Co(0001) on a B-ended aluminium diboride-structured VB₂(0001) substrate by ML-r²SCAN+rVV10 (remark: this method failed a lab check) -> W_sep 4.49 J/m²
Bi₃HgIn₄TeS₇ in P-6m2 by ML-r²SCAN+rVV10 -> E_form -0.46 eV per atom
B₁₆O₂₅ in I-42m by ML-hybrid DFT (HSE06) -> predicted VBM–CBM gap 7.49 eV
In₂V₂Ba₂As₇I₇ in P2₁3 by ML-DFT (r2SCAN) -> E_form -0.83 eV per atom
Li3In7P8 in I-4m2 by ML-hybrid DFT (HSE06) -> predicted VBM–CBM gap 1.45 eV
(0 1 0) NaNiMn₂H₂P₃O₁₂ surface in C2/c by ML-r²SCAN+U -> surface energy σ 0.73 J/m²
(10-11) Tc₂CuCsO₈ surface in P-3, from the bulk band edges by ML-DFT (r2SCAN) -> IP 5.55 eV
SnSr2P2 in P-3m1, (10-11) surface by ML-DFT (r2SCAN) -> IP 3.03 eV
Ta₁₅C₁₃ in P4/mmm by ML-DFT (r2SCAN) -> E_form -0.65 eV per atom
two-layer ThSe₃ by ML-r²SCAN+rVV10 (remark: this method failed a lab check) -> work of separation W_sep 0.277 J/m²
(0 1 2) W₂FeTi surface in Immm by ML-DFT (r2SCAN) -> E_vac − E_F 3.89 eV
Cr(110) on a tugarinovite-structured WO₂(111) substrate by ML-r²SCAN+rVV10 (remark: this method failed a lab check) -> W_sep 2.60 J/m²
LaSc2GaN4 in I-42m, neutral N vacancy, N-rich by ML-DFT (r2SCAN) -> defect formation enthalpy ΔH_f 3.17 eV
Mg₃ZnO₄ in I-42m by ML-DFT (r2SCAN) -> bulk elastic modulus 133 GPa
NiGaAs in F-43m by ML-DFT (r2SCAN) -> predicted VBM–CBM gap 0.00 eV
AgGdBaSe₃ in Cmcm by ML-hybrid DFT (HSE06) -> optical permittivity ε_opt 6.42
Cu4Zr6N6Se5 in R-3m, (01-18) surface by ML-RPBE -> DFT-RPBE adsorption energy E_ads of H -0.10 eV
Zn₂Ca₃O₅ in R-3m, point defect N_O by ML-DFT (r2SCAN) (remark: further charges may be stable) -> trap level E_t − E_v (0/-1) 1.89 eV
AlGaGe₂SSe in R3m by ML-hybrid DFT (HSE06) -> predicted VBM–CBM gap 1.21 eV
AmCuTl₂F₆ in Fm-3m by ML-r²SCAN+rVV10 -> E_form -2.57 eV per atom
Fe₇O₁₂H₄ in Cm by ML-r²SCAN+U -> bulk elastic modulus 124 GPa
W(110) on a calcite-structured CaCO₃(10−14) substrate by ML-r²SCAN+rVV10 with HSE06 band edges -> electron Schottky barrier 3.24 eV
(2 0 1) Rh₃RuAg₄Tm₈ surface in C2/m by ML-DFT (r2SCAN) -> E_vac − E_F 3.30 eV
Sc4SeS4 in Cm by ML-DFT-PBEsol -> E_form -1.98 eV per atom
ZrMgN₂ in I4₁/amd by ML-DFT (r2SCAN) -> hole mass 0.63 mₑ
Li8USe6 in R-3 by ML-HSE06 with spin-orbit coupling where it matters, averaged at 300 K, over all directions -> direction-averaged hole mass from HSE06 7.1 mₑ
WN on SiGe(110) by ML-r²SCAN with HSE06 band edges (remark: this method failed a lab check) -> electron Schottky barrier 0.55 eV
amorphous Si87Sr13 oxynitride with 27% N by an ML model of a learned potential -> density 2.80 g cm⁻³
(2 0 -1) MnCa₅S₆ surface in C2/m, from the bulk band edges by ML-r²SCAN+rVV10 -> IP 4.70 eV
ZrIr3 on 3C-SiC(110) by ML-r²SCAN with HSE06 band edges (remark: this method failed a lab check) -> electron Schottky barrier 0.65 eV
(10-14) MgCO₃ surface in R-3c by ML-DFT (r2SCAN) -> IP 7.16 eV
ML Bi₂Se₃ supported on Ru(10-10) by ML-r²SCAN+rVV10 with HSE06 band edges (remark: this method failed a lab check) -> electron Schottky barrier -0.45 eV